Output of a DFT surrogate for known or invented materials (not first-principles results)

Q: What does ML-r²SCAN give for Pt9S5Si7 (P-6)?
A: The ε2 at 0.75 eV excluding the intraband (Drude) term is 20.3.